# Properties predicted by machine learning for possibly hypothetical materials (not simulated directly)

Crystal & Symmetry & Method & Compression modulus [GPa] \\
\hline
monoclinic Pb$_2$MgAsO$_6$ & C2/m & ML-DFT-r2SCAN & 143 \\
rhombohedral NbAlC$_2$ & R-3m & ML-DFT-PBEsol & 246 \\